{"formula": "SmGaS3", "sg": "Pna21", "xc": "ML-DFT-r2SCAN", "maximum harvesting FOM (e31,f)²/(ε_0ε_r) [GPa]": 0.7}
{"formula": "Fr2SiF6", "sg": "P63mc", "xc": "ML-DFT-r2SCAN", "maximum harvesting FOM (e31,f)²/(ε_0ε_r) [GPa]": 0.0}
{"formula": "Mn4Ge2H4SeS9", "sg": "Pmn21", "xc": "ML-r2SCAN and PBEsol+U", "maximum harvesting FOM (e31,f)²/(ε_0ε_r) [GPa]": 0.3}
{"formula": "Zn3CoF8", "sg": "P1", "xc": "ML-r2SCAN+U and HSE06", "maximum harvesting FOM (e31,f)²/(ε_0ε_r) [GPa]": 0.7}
{"formula": "Ag2InBS4", "sg": "I-4", "xc": "ML-DFT-r2SCAN", "maximum harvesting FOM (e31,f)²/(ε_0ε_r) [GPa]": 3.7}
{"formula": "BeHgSi2As4", "sg": "I-4", "xc": "ML-DFT-r2SCAN", "maximum harvesting FOM (e31,f)²/(ε_0ε_r) [GPa]": 0.2}
{"formula": "Nd3MnNaO7", "sg": "P63mc", "xc": "ML-r2SCAN and HSE06", "maximum harvesting FOM (e31,f)²/(ε_0ε_r) [GPa]": 1.1}
{"formula": "Na2HgSnS4", "sg": "I-4", "xc": "ML-DFT-r2SCAN", "maximum harvesting FOM (e31,f)²/(ε_0ε_r) [GPa]": 11.5}
{"formula": "K2PtC4I2N4", "sg": "P4nc", "xc": "ML-DFT-r2SCAN", "maximum harvesting FOM (e31,f)²/(ε_0ε_r) [GPa]": 0.0}
{"formula": "Sb2O2(SeO4)", "sg": "P21212", "xc": "ML-r2SCAN+rVV10 and r2SCAN", "maximum harvesting FOM (e31,f)²/(ε_0ε_r) [GPa]": 0.8}
{"formula": "YCoBi2Se2O12", "sg": "P312", "xc": "ML-r2SCAN+U", "maximum harvesting FOM (e31,f)²/(ε_0ε_r) [GPa]": 3.4}
{"formula": "Ta2Pd2GaSb", "sg": "I-42d", "xc": "ML-DFT-r2SCAN", "maximum harvesting FOM (e31,f)²/(ε_0ε_r) [GPa]": 0.3}
{"formula": "CsHgBr3", "sg": "P3121", "xc": "ML-r2SCAN+rVV10 and r2SCAN", "maximum harvesting FOM (e31,f)²/(ε_0ε_r) [GPa]": 0.2}
{"formula": "Sm5Y3O12", "sg": "I212121", "xc": "ML-DFT-r2SCAN", "maximum harvesting FOM (e31,f)²/(ε_0ε_r) [GPa]": 0.0}
{"formula": "Au2ZnSiTe2Se2", "sg": "C2", "xc": "ML-DFT-r2SCAN", "maximum harvesting FOM (e31,f)²/(ε_0ε_r) [GPa]": 0.5}
{"formula": "K2CoSiO4", "sg": "Cmc21", "xc": "ML-r2SCAN+U and HSE06", "maximum harvesting FOM (e31,f)²/(ε_0ε_r) [GPa]": 0.8}
{"formula": "Ba2ZnSbP", "sg": "Cmc21", "xc": "ML-r2SCAN+rVV10 and r2SCAN", "maximum harvesting FOM (e31,f)²/(ε_0ε_r) [GPa]": 0.6}
{"formula": "BaCoTeO6", "sg": "P312", "xc": "ML-r2SCAN+U and HSE06", "maximum harvesting FOM (e31,f)²/(ε_0ε_r) [GPa]": 2.0}
{"formula": "Li2Ga2Te3Se", "sg": "C2", "xc": "ML-r2SCAN+rVV10 and r2SCAN", "maximum harvesting FOM (e31,f)²/(ε_0ε_r) [GPa]": 0.1}
{"formula": "Ra4Se3S", "sg": "R3m", "xc": "ML-DFT-r2SCAN", "maximum harvesting FOM (e31,f)²/(ε_0ε_r) [GPa]": 0.1}
{"formula": "CsAs4P3", "sg": "P-62m", "xc": "ML-r2SCAN+rVV10 and r2SCAN", "maximum harvesting FOM (e31,f)²/(ε_0ε_r) [GPa]": 0.2}
{"formula": "Mg3Ga7O13I", "sg": "F-43c", "xc": "ML-r2SCAN+U and HSE06", "maximum harvesting FOM (e31,f)²/(ε_0ε_r) [GPa]": 1.0}
{"formula": "Cu3NbSe2S2", "sg": "Cmm2", "xc": "ML-DFT-r2SCAN", "maximum harvesting FOM (e31,f)²/(ε_0ε_r) [GPa]": 0.5}
{"formula": "Ba4Te3S", "sg": "Pmn21", "xc": "ML-r2SCAN+rVV10 and r2SCAN", "maximum harvesting FOM (e31,f)²/(ε_0ε_r) [GPa]": 0.2}
{"formula": "Ag2HgGeS4", "sg": "I-42m", "xc": "ML-DFT-r2SCAN", "maximum harvesting FOM (e31,f)²/(ε_0ε_r) [GPa]": 2.6}
{"formula": "Ba2Si5N8", "sg": "Pmn21", "xc": "ML-DFT-r2SCAN", "maximum harvesting FOM (e31,f)²/(ε_0ε_r) [GPa]": 0.3}
{"formula": "ZnGaTeS", "sg": "I212121", "xc": "ML-DFT-r2SCAN", "maximum harvesting FOM (e31,f)²/(ε_0ε_r) [GPa]": 0.1}
{"formula": "AcVCdNi3O8", "sg": "C2", "xc": "ML-DFT-r2SCAN", "maximum harvesting FOM (e31,f)²/(ε_0ε_r) [GPa]": 5.7}
{"formula": "SrSnTeO6", "sg": "P312", "xc": "ML-DFT-r2SCAN", "maximum harvesting FOM (e31,f)²/(ε_0ε_r) [GPa]": 0.7}
{"formula": "CaLu4S3N4O", "sg": "Amm2", "xc": "ML-DFT-r2SCAN", "maximum harvesting FOM (e31,f)²/(ε_0ε_r) [GPa]": 1.2}
{"formula": "Ga2SbAs", "sg": "I-42d", "xc": "ML-r2SCAN+rVV10 and r2SCAN", "maximum harvesting FOM (e31,f)²/(ε_0ε_r) [GPa]": 0.5}
{"formula": "Ca6Zn2CdSe9", "sg": "Pm", "xc": "ML-DFT-r2SCAN", "maximum harvesting FOM (e31,f)²/(ε_0ε_r) [GPa]": 1.3}